Estimates for ideal, clean interfaces

[ML-predicted r²SCAN+rVV10] KMgF3 (100) on top of CdF2 (110): work per unit area to separate the interface into two free surfaces = 0.91 J/m^2
[ML-predicted r²SCAN+rVV10] Pm-3m FeRh(110) on R-3m PdCoO2(01-12): work per unit area to separate the interface into two free surfaces = 3.11 J/m^2